Estimates from a network trained on simulations for materials that may not exist (not simulated directly).

ML-r2SCAN+rVV10 with HSE06 band edges run on RaLaSbTe in R3m, No. 160, tellurium on the antimony site (TeSb) (remark: further charges may be stable) finished: transition level ε(+1/0) measured from the VBM = 0.91 eV